Machine-learning estimates, not calculations

| crystal | functional | remark | work of separation [J/m²] |
|---|---|---|---|
| P42/nmc HfO2(101) on I4/mmm La2O2Te(101) | ML-r2SCAN+rVV10 | - | 0.76 |
| Yb(111) [Fm-3m]/Ti5Se4(100) [I4/m] junction | ML-r2SCAN+rVV10 | - | 1.34 |
| Yb3Si5(10-11) [P-62m]/Mo(100) [Im-3m] junction | ML-r2SCAN+rVV10 | - | 4.06 |
| Bi4Se3(0001) [R-3m]/LaCuO2(11-20) [R-3m] junction | ML-r2SCAN+rVV10 | this method failed a lab check: work of separation | 0.47 |
| BaNbO3(110) [Pm-3m]/LaMg(110) [Pm-3m] junction | ML-r2SCAN+rVV10 | - | 2.36 |
| Pm-3m LaZn(111) on Im-3m Mo(111) | ML-r2SCAN+rVV10 | - | 3.23 |
| ThN(100) [Fm-3m]/ZrC(100) [Fm-3m] junction | ML-r2SCAN+rVV10 | - | 1.87 |
| YCu5(11-21) [P6/mmm]/ZrMo2(111) [Fd-3m] junction | ML-r2SCAN+rVV10 | - | 3.82 |
| I4/mmm MoSi2(001) on Fd-3m ZrMo2(111) | ML-r2SCAN+rVV10 | - | 4.78 |
| PmPo(100) [Fm-3m]/V3B2(100) [P4/mbm] junction | ML-r2SCAN+rVV10 | - | 2.38 |
| ZnSe2(100) [Pa-3]/MgSe2(100) [Pa-3] junction | ML-r2SCAN+rVV10 | - | 0.75 |
| PdHg(101) [P4/mmm]/Pd(110) [Fm-3m] junction | ML-r2SCAN+rVV10 | - | 2.7 |